Q: What does ML-HSE06 give for C₁₂H₂₀O₂ (space group No. 4)?
A: The electronic permittivity is 2.43.

Task: estimate the ML-HSE06 + spin-orbit coupling result for the In₀.₇₅Al₀.₂₅As₀.₈₇₅Sb₀.₁₂₅/In₀.₈₇₅Ga₀.₁₂₅As₀.₃₁₂₅P₀.₆₈₇₅ interface on a (001) AlAs₀.₁₂₅Sb₀.₈₇₅ substrate (remark: this method failed a lab check).
Answer: electron barrier from the first layer into the second 0.00 eV